Neural-network predictions for real and hypothetical materials

formula & space group & method & estimated band gap [eV] \\
\hline
Ba$_{2}$BiTaO$_{6}$ & C2/m & ML-DFT-r2SCAN & 2.80 \\